formula; space group; system; method; remark; (0/−1) thermodynamic transition level above the valence band edge [eV]
La5V2P3O20; No. 13; P_La center; ML-DD-RSH-CAM; further charges may be stable; 4.78
silicon disulfide; No. 14; As_Si center; ML-DD-RSH-CAM; further charges may be stable; 2.77
LiBeP; No. 129; C_P center; ML-r²SCAN with HSE06 band edges; further charges may be stable; 0.02
AcVO4; No. 63; N_O center; ML-HSE06; further charges may be stable; 2.33